Machine-learning estimates, not calculations

hexagonal MoS2 (0001)/wurtzite-derived Mg2PN3 (100) by ML-r²SCAN+rVV10 → ideal work of separation (W_sep) 0.46 J/m²
CaCu5-type YCo5 (11-21)/hexagonal BaAgP (10-10) by ML-r²SCAN+rVV10 (remark: this method failed a lab check: work of separation) → ideal work of separation (W_sep) 1.72 J/m²
rhombohedral CuFeO2 (01-12)/L-Mg2NF (001) by ML-r²SCAN+rVV10 → ideal work of separation (W_sep) 1.53 J/m²
Pm-3m KMgF3(110) on F-43m GaP(110) by ML-r²SCAN+rVV10 → ideal work of separation (W_sep) 0.85 J/m²
Ir (001)/Ta-ended tungsten carbide-structured TaN (10−12) stack by ML-r²SCAN+rVV10 (remark: this method has passed no lab check, and failed one on pairs that react) → separation work 6.01 J/m²
I41/amd Sn(100) on P-62m TaN(10-10) by ML-r²SCAN+rVV10 → ideal work of separation (W_sep) 2.46 J/m²
CsCl-type YbIn (100)/C15 ScNi2 (100) by ML-r²SCAN+rVV10 → ideal work of separation (W_sep) 2.76 J/m²
Ruddlesden-Popper Ca3Ti2O7 (100)/tetragonal SmSF (001) by ML-r²SCAN+rVV10 → ideal work of separation (W_sep) 1.02 J/m²
I41/amd Sn(101) on P63/mmc MoSe2(0001) by ML-r²SCAN+rVV10 (remark: this method failed a lab check: work of separation) → ideal work of separation (W_sep) 0.42 J/m²
Al (111)/ZrC (110) stack by ML-r²SCAN+rVV10 (remark: this method has passed no lab check, and failed one on pairs that react) → separation work 3.78 J/m²
tetragonal MoSi2 (001)/rhombohedral ZnPdF6 (12-32) by ML-r²SCAN+rVV10 (remark: this method failed a lab check: work of separation) → ideal work of separation (W_sep) 4.4 J/m²
Pm-3m VTc(110) on Fm-3m MgO(100) by ML-r²SCAN+rVV10 (remark: this method failed a lab check: work of separation) → ideal work of separation (W_sep) 1.04 J/m²
trigonal AgScSe2 (0001)/tetragonal Ca4As2O (101) by ML-r²SCAN+rVV10 → ideal work of separation (W_sep) 1.63 J/m²
orthorhombic BaCu2Se2 (101)/InSe (0001) [P6_3/mmc] by ML-r²SCAN+rVV10 → ideal work of separation (W_sep) 0.27 J/m²
spinel ZnAl2S4 (110)/chalcopyrite AgAlTe2 (101) by ML-r²SCAN+rVV10 → ideal work of separation (W_sep) 0.5 J/m²
P4/mmm MnPd(101) on I-42m Ag2ZnSnS4(001) by ML-r²SCAN+rVV10 (remark: this method failed a lab check: work of separation) → ideal work of separation (W_sep) 1.61 J/m²
rhombohedral Ba2PCl (10-14)/trirutile MgSb2O6 (001) by ML-r²SCAN+rVV10 → ideal work of separation (W_sep) 2.12 J/m²
C15 LuIr2 (110)/cubic CeO2 (110) by ML-r²SCAN+rVV10 (remark: this method failed a lab check: work of separation) → ideal work of separation (W_sep) 2.31 J/m²
cubic TiW (100) [bcc (100)]/tetragonal WSi2 (001) by ML-r²SCAN+rVV10 → ideal work of separation (W_sep) 5.42 J/m²
hexagonal TaB2 (0001)/C15 MgCu2 (111) by ML-r²SCAN+rVV10 → ideal work of separation (W_sep) 4.2 J/m²
cubic Fe (110)/hexagonal ZrNi3 (10-10) by ML-r²SCAN+rVV10 → ideal work of separation (W_sep) 4.34 J/m²
rutile IrO2 (110)/tetragonal Ti4O5 (001) by ML-r²SCAN+rVV10 → ideal work of separation (W_sep) 4.46 J/m²
cubic Ca (100)/orthorhombic ZrGe2 (021) by ML-r²SCAN+rVV10 → ideal work of separation (W_sep) 2 J/m²
monoclinic Te2O5 (001)/rhombohedral ZnPtF6 (01-12) by ML-r²SCAN+rVV10 → ideal work of separation (W_sep) 1.02 J/m²